Surrogate-model predictions

surrogate r2SCAN gives substitutional As on the C sublattice diffusing with a C vacancy in the +1 charge state in 4H-SiC a kinetic barrier to long-range diffusion of 5.12 eV.